Surrogate-model predictions

1. P-3m1 Sc2C(10-10) on Ibam Ba2ZnBi2(011): ML-predicted r2SCAN+rVV10 (remark: this method failed a lab check: work of separation) ideal work of separation (W_sep) 1.2 J/m2
2. P3121 BaZnO2(01-12)/F-43m ScNiSb(100) interface: ML-predicted r2SCAN+rVV10 ideal work of separation (W_sep) 1.8 J/m2